SrNi<sub>2</sub>Rh<sub>3</sub> [P6/mmm], neutral Sr vacancy defect (VSr), Sr-rich | ML-DFT (r2SCAN) | formation energy: 4.44 eV